Yb₂Cu₂OF₅ (space group Imma, orthorhombic) was studied in ML-r²SCAN, where its hydrostatic bulk modulus equals 92 GPa.

Within ML-r²SCAN, CaMg₅Ge₂ (space group Immm, orthorhombic) is found to have a hydrostatic bulk modulus of 47 GPa.